Estimated by a model fitted to DFT

Compound & Theory & Remark & Separation work [J/m^2] \\
\hline
tetragonal In(110)/cubic Rb$_2$Se(111) stack & estimated r2SCAN+rVV10 & this method failed a lab check: work of separation & 0.47 \\
cubic Mo(100)/TaN(11$\bar{2}$0) [P$\bar{6}$2m] stack & estimated r2SCAN+rVV10 & - & 3.91 \\
P4/mmm FePd(001) on Fm-3m BaO(100) & estimated r2SCAN+rVV10 & this method failed a lab check: work of separation & 1.96 \\
cubic LuIr$_2$(100)/hexagonal Ru(0001) stack & estimated r2SCAN+rVV10 & - & 4.2 \\